{"compound": "DyLu3S6 (dysprosium lutetium sulfide)", "space_group": "P2_1/m", "method": "ML-hybrid DFT (HSE06)", "electronic permittivity": 6.15}
{"compound": "intermetallic La6PdAu(001) slab", "space_group": "I4/mmm", "method": "ML-DFT (r2SCAN)", "work function [eV]": 3.02}